A machine-learned model estimated all of the following values to approximate the stated functional; they are not calculations or measurements. Some random noise has been added.

We report the estimated r2SCAN interfacial segregation energy for amorphous SiO2 on SiGe3(001) with Na at an interstitial site at the interface (remark: an idealized interface; a learned potential made the glass) as -3.64 eV.
According to estimated r2SCAN, the segregation energy (minimum dopant energy over interface sites minus its energy within the semiconductor) for an interstitial Hf atom at the buried interface of ZrGe-covered Si(111) (remark: an idealized interface) equals about -1.9 eV.
The segregation energy (minimum dopant energy over interface sites minus its energy within the semiconductor) for a substitutional Mg atom at the buried interface of Cu-covered Ge(110) (remark: an idealized interface), according to estimated r2SCAN, is -1.5 eV.
Estimated r2SCAN puts the segregation energy (energy change on moving the dopant from inside the semiconductor to its most stable interface site) for the Gd3Si5 (AlB2 type with ordered vacancies)/Ge(001) interface with a substitutional Sb atom (remark: an idealized interface) at about -2.3 eV.
For the Co_i defect located at the Si(110)/NiP boundary (remark: an idealized interface), we find the estimated r2SCAN interfacial dopant segregation energy to be -1.8 eV.
In the case of one Sb atom in place of a host Si atom at the interface of Si(001) with an overlayer of NbS (remark: an idealized interface), the segregation energy (best interface site versus semiconductor bulk, negative values favour pile-up) from estimated r2SCAN is about -1.1 eV.
The energy of segregation (dopant at the optimal interface site minus dopant in the semiconductor) that estimated r2SCAN assigns to a substitutional C atom at the interface of Si(001) with an overlayer of amorphous ErLaO3 (remark: an idealized interface; a learned potential made the glass) is -1.2 eV.
The predicted bulk-to-interface transfer energy (dopant energy at the best interface site minus that in the semiconductor) for the CoSi2/Ge(110) heterointerface hosting Cu at an interstitial site (remark: an idealized interface), using estimated r2SCAN, is -1.2 eV.
For Ru at an interstitial site at the interface of Si(111) with an overlayer of LaGe (remark: an idealized interface), estimated r2SCAN gives the interfacial segregation energy (energy at the preferred interface site, taking the semiconductor interior as zero) as -1.98 eV.
At the estimated r2SCAN level, the segregation energy (negative when the best interface site is more stable than a site inside the semiconductor) for interstitial Ni at the interface that Si(001) forms with Pt3Sn (remark: an idealized interface) is -1.70 eV.
